A fitted model's guesses for possibly hypothetical materials (not first-principles results)

With ML-r2SCAN+rVV10, we obtain for amorphous Si43Y36B21 oxynitride with 20% N (remark: a learned potential made the glass) a tensile modulus of 96 GPa.

Calculations on amorphous Zr70Ti15Au10Hf5 oxide with ML-r2SCAN+rVV10 (remark: a learned potential made the glass) yield a tensile modulus of 131 GPa.

With ML-r2SCAN+rVV10, we obtain for glassy hafnium lanthanum zirconium oxide (La/(Hf+La+Zr) = 0.2, Zr/(Hf+La+Zr) = 0.13) (remark: a learned potential made the glass) a tensile modulus of 128 GPa.

Calculations on amorphous La22Sb29Te49 with ML-r2SCAN+rVV10 (remark: a learned potential made the glass) yield a tensile modulus of 30.3 GPa.

Calculations on glassy Ge-Se-Sb-As (34 at.% Se, 18 at.% Sb and 11 at.% As, balance Ge) with ML-r2SCAN+rVV10 (remark: a learned potential made the glass) yield a tensile modulus of 33.2 GPa.

With ML-r2SCAN+rVV10, we obtain for glassy AlSiON (31.4 at.% Al, 11 at.% Si, 34.6 at.% O and 23 at.% N) (remark: a learned potential made the glass) a tensile modulus of 184 GPa.

With ML-r2SCAN, we obtain for a-Co-Ga-Al-Zr (28 at.% Ga, 25 at.% Al and 9 at.% Zr, balance Co) (remark: a learned potential made the glass; the modulus is about 15% above a fully relaxed glass's) a tensile modulus of 130 GPa.

Calculations on amorphous Te56Zn44 oxide with ML-r2SCAN+rVV10 (remark: a learned potential made the glass) yield a tensile modulus of 51.1 GPa.

With ML-r2SCAN+rVV10, we obtain for amorphous Sn46In25W17Ge12 oxide (remark: a learned potential made the glass) a tensile modulus of 97 GPa.

With ML-r2SCAN+rVV10, we obtain for glassy B₄N (ρ = 3.190 g/cm³) (remark: a learned potential made the glass) a tensile modulus of 648 GPa.

Calculations on glassy tellurium tungsten oxide (W/(Te+W) = 0.32) with ML-r2SCAN+rVV10 (remark: a learned potential made the glass) yield a tensile modulus of 46.9 GPa.

Calculations on amorphous As27Sn65Ge8 with ML-r2SCAN+rVV10 (remark: a learned potential made the glass) yield a tensile modulus of 44.9 GPa.

Calculations on amorphous Ta79Al14Hf7 oxide with ML-r2SCAN+rVV10 (remark: a learned potential made the glass) yield a tensile modulus of 95 GPa.

Calculations on amorphous B31N35Zr34 at 2.477 g/cm³ with ML-r2SCAN+rVV10 (remark: a learned potential made the glass) yield a tensile modulus of 225 GPa.

With ML-r2SCAN+rVV10, we obtain for glassy SiLaON (35.5 at.% Si, 5.8 at.% La, 17 at.% O and 41.7 at.% N) (remark: a learned potential made the glass) a tensile modulus of 168 GPa.

Calculations on glassy aluminum titanium oxide (Ti/(Al+Ti) = 0.35) with ML-r2SCAN+rVV10 (remark: a learned potential made the glass) yield a tensile modulus of 148 GPa.

Calculations on amorphous Zr80Ta20 oxide with ML-r2SCAN+rVV10 (remark: a learned potential made the glass) yield a tensile modulus of 131 GPa.

With ML-r2SCAN+rVV10, we obtain for amorphous Zn38Hf36Sb26 oxide (remark: a learned potential made the glass) a tensile modulus of 113 GPa.

Calculations on glassy As-Sb-Ag (26 at.% Sb and 25 at.% Ag, balance As) with ML-r2SCAN+rVV10 (remark: a learned potential made the glass) yield a tensile modulus of 40.8 GPa.

Calculations on glassy indium tin silicon oxide (Sn/(In+Sn+Si) = 0.39, Si/(In+Sn+Si) = 0.15) with ML-r2SCAN+rVV10 (remark: a learned potential made the glass) yield a tensile modulus of 108 GPa.

With ML-r2SCAN+rVV10, we obtain for glassy SiC₁.₀₄₁ (ρ = 2.772 g/cm³) (remark: a learned potential made the glass) a tensile modulus of 284 GPa.

Calculations on glassy scandium zirconium tantalum oxide (Zr/(Sc+Zr+Ta) = 0.24, Ta/(Sc+Zr+Ta) = 0.15) with ML-r2SCAN+rVV10 (remark: a learned potential made the glass) yield a tensile modulus of 134 GPa.

Calculations on a-W-B-Pb (23 at.% B and 12 at.% Pb, balance W) with ML-r2SCAN (remark: a learned potential made the glass; the modulus is about 15% above a fully relaxed glass's) yield a tensile modulus of 165 GPa.

Calculations on amorphous B67H25C8 at 2.103 g/cm³ with ML-r2SCAN+rVV10 (remark: a learned potential made the glass) yield a tensile modulus of 256 GPa.

Calculations on glassy hafnium barium aluminum oxide (Hf₀.₇₉Ba₀.₁₄Al₀.₀₇O₁.₈₂₅) with ML-r2SCAN+rVV10 (remark: a learned potential made the glass) yield a tensile modulus of 120 GPa.

With ML-r2SCAN+rVV10, we obtain for amorphous B92H8 at 2.467 g/cm³ (remark: a learned potential made the glass) a tensile modulus of 390 GPa.

Calculations on glassy Zr-B (49 at.% B, balance Zr) with ML-r2SCAN (remark: a learned potential made the glass; the modulus is about 15% above a fully relaxed glass's) yield a tensile modulus of 160 GPa.

With ML-r2SCAN+rVV10, we obtain for glassy bismuth barium oxide (Ba/(Bi+Ba) = 0.48) (remark: a learned potential made the glass) a tensile modulus of 33.6 GPa.

With ML-r2SCAN+rVV10, we obtain for glassy silicon germanium aluminum oxide (Si₀.₈₅Ge₀.₁₁Al₀.₀₄O₁.₉₈) (remark: a learned potential made the glass) a tensile modulus of 66 GPa.

Calculations on amorphous As25Sb2Te33Se40 with ML-r2SCAN+rVV10 (remark: a learned potential made the glass) yield a tensile modulus of 16.5 GPa.

Calculations on amorphous Co83Ta14Al3 with ML-r2SCAN (remark: a learned potential made the glass; the modulus is about 15% above a fully relaxed glass's) yield a tensile modulus of 165 GPa.

Calculations on glassy zirconium silicon lanthanum oxide (Si/(Zr+Si+La) = 0.37, La/(Zr+Si+La) = 0.06) with ML-r2SCAN+rVV10 (remark: a learned potential made the glass) yield a tensile modulus of 101 GPa.